Surrogate-model predictions

Q: What does ML-r2SCAN+rVV10 give for cubic RuAl(100) with a cubic VTc(100) overlayer?
A: The work of separation is 8.8 J/m².

Q: What does ML-r2SCAN+rVV10 give for R-3m Bi4Se3(0001) on C2/m SrBi2O4(100) (remark: this method failed a lab check: work of separation)?
A: The work of separation is 0.3 J/m².

Task: estimate the ML-r2SCAN+rVV10 result for cubic ZrRu(111) with an orthorhombic WP2(010) overlayer.
Answer: work of separation 3.5 J/m²

Task: estimate the ML-r2SCAN+rVV10 result for Fm-3m TaN(100) on P42/mnm MoO2(100).
Answer: work of separation 2.2 J/m²

Task: estimate the ML-r2SCAN+rVV10 result for cubic HfC(100) with a tetragonal TiAl(001) overlayer.
Answer: work of separation 3.4 J/m²

Task: estimate the ML-r2SCAN+rVV10 result for Pnnm NiSb2(010) on Fd-3m LaNi2(100).
Answer: work of separation 2.8 J/m²

Task: estimate the ML-r2SCAN+rVV10 result for tetragonal NbAs(101) with a tetragonal TaP(001) overlayer.
Answer: work of separation 4.2 J/m²

Task: estimate the ML-r2SCAN+rVV10 result for orthorhombic SrRuO3(010) with a cubic Pb(100) overlayer.
Answer: work of separation 1.4 J/m²

Task: estimate the ML-r2SCAN+rVV10 result for rhombohedral La2GeI2(0001) with a hexagonal YSi2(10-11) overlayer (remark: this method failed a lab check: work of separation).
Answer: work of separation 0.3 J/m²

Q: What does ML-r2SCAN+rVV10 give for P-6m2 WN(10-10) on P-3m1 ZrTe2(0001)?
A: The work of separation is 0.4 J/m².

Q: What does ML-r2SCAN+rVV10 give for orthorhombic Ba2ZnSb2(010) with a cubic Co(100) overlayer (remark: this method failed a lab check: work of separation)?
A: The work of separation is 1.5 J/m².

Q: What does ML-r2SCAN+rVV10 give for C2/m TaAs2(10-1) on P6/mmm HfB2(10-11)?
A: The work of separation is 1.8 J/m².

Q: What does ML-r2SCAN+rVV10 give for tetragonal AgAlTe2(101) with a tetragonal Hf2Si(101) overlayer (remark: this method failed a lab check: work of separation)?
A: The work of separation is 1.8 J/m².

Task: estimate the ML-r2SCAN+rVV10 result for hexagonal YbSi2(10-11) with a hexagonal LaCu2(10-11) overlayer.
Answer: work of separation 2 J/m²

Q: What does ML-r2SCAN+rVV10 give for orthorhombic Ga(111) with a W(111) (Pm-3n) overlayer?
A: The work of separation is 4.2 J/m².

Task: estimate the ML-r2SCAN+rVV10 result for the Sr(001)/B-terminated NbB2(0001) interface (remark: this method has passed no lab check, and failed one on pairs that react).
Answer: work of separation 2.6 J/m²

Q: What does ML-r2SCAN+rVV10 give for tetragonal SrCu2O2(100) with a cubic GaAs(110) overlayer?
A: The work of separation is 0.7 J/m².

Task: estimate the ML-r2SCAN+rVV10 result for the Ca(001)/InTaO4(−111) interface (remark: this method failed a lab check: a work of adhesion's change between two substrates).
Answer: work of separation 2.6 J/m²

Q: What does ML-r2SCAN+rVV10 give for Cd(0001) on ZrO2(210) (polar orthorhombic hafnia structure) (remark: this method failed a lab check: a work of adhesion's change between two substrates)?
A: The work of separation is 0.7 J/m².

Q: What does ML-r2SCAN+rVV10 give for C2/m NbAs2(20-1) on Fd-3m MgCu2(100)?
A: The work of separation is 2.3 J/m².

Q: What does ML-r2SCAN+rVV10 give for tetragonal NbIr(101) with a hexagonal WC(10-10) overlayer?
A: The work of separation is 5.1 J/m².

Q: What does ML-r2SCAN+rVV10 give for rhombohedral SbI3(01-12) with a cubic SrCl2(111) overlayer?
A: The work of separation is 0.2 J/m².

Task: estimate the ML-r2SCAN+rVV10 result for tetragonal CuBS2(101) with a cubic Mo3Ge(100) overlayer (remark: this method failed a lab check: work of separation).
Answer: work of separation 2.4 J/m²

Q: What does ML-r2SCAN+rVV10 give for trigonal MgBe2N2(10-11) with a cubic SrTiO3(100) overlayer?
A: The work of separation is 1 J/m².